Approximate values from a learned model for materials that may not exist (not simulated directly)

[ML-r2SCAN+rVV10] Cu2Co2In5SbTeO4 in P-1, (21-2) facet: work function Φ = 4.39 eV
[ML-DFT-r2SCAN] Li10Hf6Ir3Rh5 in R3: ΔH_f = -0.54 eV/atom
[ML-DFT-r2SCAN] HfYN2 in Fd-3m, (100) facet: surface energy per unit area = 1.41 J/m²
[ML-DFT-r2SCAN] Sr8Al10O41B12 in P-1, (010) facet, from the bulk band edges: ionization potential = 6.01 eV